Rough figures, taken from calculations and perturbed at random.

The highest transition-state energy among solute hops that approximate HSE06 hybrid DFT assigns to diffusion of Zn-site Mg via Zn vacancies in wurtzite zinc(II) oxide (P6_3mc, no. 186, q = -2) is 0.9 eV.
If you need the electron barrier height shift for substitutional P on Ge site 3 (5 Ti, 1 Ge and 1 Si neighbors) in the amorphous Ti0.50(Si,Ge)0.50 contact film on Si0.5Ge0.5 (sample 13), approximate HSE06 + SOC gives about -0.07 eV.
The unrelaxed interfacial separation energy per unit area that approximate r2SCAN meta-GGA assigns to crystalline tungsten/a-HfSiO4, with 2 O/nm² at the interface (remark: a learned potential made the glass) is about 1.30 J m-2.
In approximate r2SCAN meta-GGA, the segregation energy from bulk GaN associated with interfacial N-site Sb in the Al0.25Ga0.75N/GaN(0001) heterostructure (areal density 2.85 × 10¹⁴ cm⁻²) is about -0.03 eV.
In the approximate r²SCAN+rVV10 with HSE06 band edges description of cubic aluminum arsenide (111)A deposited on hexagonal CaAgP (10-10), the conduction band step from CaAgP to AlAs is about 0.7 eV.
We report the approximate r2SCAN meta-GGA transition level ε(1-/2-) measured from the VBM for P on C's site next to P on C's site in C (Fd-3m) (remark: P_C–P_C(-1) has rearranged away from the named sites; the host may rearrange around P_C–P_C(-1); P_C–P_C(-2) has rearranged away from the named sites; the host may rearrange around P_C–P_C(-2)) as about 4.38 eV.
Note on the In0.5625Al0.3125Ga0.125As/In0.375Ga0.625As0.8125Sb0.1875 heterojunction grown on InP(001): valence band step from In0.375Ga0.625As0.8125Sb0.1875 to In0.5625Al0.3125Ga0.125As with approximate HSE06 + SOC is -0.45 eV.
The value we adopt for the approximate r²SCAN+rVV10 with HSE06 band edges valence band step from RbNdSe2 to La2Hf2O7 of cubic lanthanum hafnate (110) deposited on rhombohedral RbNdSe2 (0001) (remark: 4f levels left out) is -2.54 eV.
If approximate PBE0 is used for the C–vacancy complex (C(O)–V(O)) in alpha-aluminium oxide (R-3c, no. 167) (remark: the host may rearrange around C_O–v_O(-2)), the resulting pairing energy for (C(O)-V(O))^{2-} from C(O)^{2-} + V(O)^{0} (energy cost of separating the pair) is 0.39 eV.
